* Pt₃Pb contact to O-terminated diamond (001): ML-DFT-r2SCAN interfacial energy σ -0.6 J m⁻²
* LaZn₅ contact to SiGe (110): ML-DFT-r2SCAN interfacial energy σ 0.6 J m⁻²
* Ni₃Si contact to GaP (110): ML-DFT-r2SCAN interfacial energy σ 1.1 J m⁻²
* Mo₃Si contact to β-Ga₂O₃ (100): ML-DFT-r2SCAN interfacial energy σ 1.3 J m⁻²
* YIn₃ contact to Ge (111): ML-DFT-r2SCAN interfacial energy σ 0.4 J m⁻²
* Mg contact to ZnO (10-10): ML-DFT-r2SCAN interfacial energy σ -6.1 J m⁻²
* YSb contact to H-terminated diamond (001): ML-DFT-r2SCAN interfacial energy σ 1.3 J m⁻²
* ScNi contact to Si (110): ML-DFT-r2SCAN interfacial energy σ -0.6 J m⁻²
* Al contact to ZnO (10-10): ML-DFT-r2SCAN interfacial energy σ -4.6 J m⁻²
* VRh₃ contact to ZnSe (001): ML-DFT-r2SCAN interfacial energy σ 1.1 J m⁻²
* Cr₃Si contact to F-terminated diamond (001): ML-DFT-r2SCAN interfacial energy σ -1.3 J m⁻²
* NiZn contact to BP (001): ML-DFT-r2SCAN interfacial energy σ 1.1 J m⁻²
* MgCu₂ contact to GaAs (110): ML-DFT-r2SCAN interfacial energy σ 0.6 J m⁻²
* TiS contact to 4H-SiC (000-1): ML-DFT-r2SCAN interfacial energy σ 1.5 J m⁻²
* LaZn5 on Si(001), with segregated Ga: ML-DFT-r2SCAN interfacial energy σ 0.6 J m⁻²
* LaC₂ contact to BeTe (001): ML-DFT-r2SCAN interfacial energy σ -0.6 J m⁻²
* NbB contact to 3C-SiC (110): ML-DFT-r2SCAN interfacial energy σ 2.8 J m⁻²
* TiAl₂ contact to ZnO (0001): ML-DFT-r2SCAN interfacial energy σ -3.2 J m⁻²
* Pd₅B₂ contact to SiGe (110): ML-DFT-r2SCAN interfacial energy σ 0.0 J m⁻²
* VH2 on H-terminated diamond(110): ML-DFT-r2SCAN interfacial energy σ 0.8 J m⁻²
* Au₃In contact to InGaP₂ (001): ML-DFT-r2SCAN interfacial energy σ 0.4 J m⁻²
* Rh₂Sb contact to InGaP₂ (110): ML-DFT-r2SCAN interfacial energy σ 0.1 J m⁻²
* HfB₂ contact to AlAs (001): ML-DFT-r2SCAN interfacial energy σ 2.0 J m⁻²
* ScCu on Si(111), with segregated Mo: ML-DFT-r2SCAN interfacial energy σ -0.3 J m⁻²
* ScGa on InAlAs2(110): ML-DFT-r2SCAN interfacial energy σ -0.4 J m⁻²
* Pd₂Ga contact to CdTe (001): ML-DFT-r2SCAN interfacial energy σ 0.8 J m⁻²
* Ca5Ge3 on Si(001): ML-DFT-r2SCAN interfacial energy σ 0.2 J m⁻²
* YPd₃ contact to H-terminated diamond (110): ML-DFT-r2SCAN interfacial energy σ 0.3 J m⁻²
* V3Ge on AlN(0001): ML-DFT-r2SCAN interfacial energy σ 2.4 J m⁻²
* YCu₅ contact to InGaAs₂ (110): ML-DFT-r2SCAN interfacial energy σ 0.2 J m⁻²
* CaSi contact to AlGaN₂ (000-1): ML-DFT-r2SCAN interfacial energy σ 0.9 J m⁻²
* ErPt₂ contact to Si (111), with P segregated at the interface: ML-DFT-r2SCAN interfacial energy σ -0.1 J m⁻²